Predictions of a model fitted to DFT for known or invented materials (not calculations):

CaNiGa4 in Cmcm by ML-r²SCAN → real part of the dielectric function at 633 nm -11
Cu2Ca3Si3 in Cmcm by ML-r²SCAN → reflectance trough wavelength 586 nm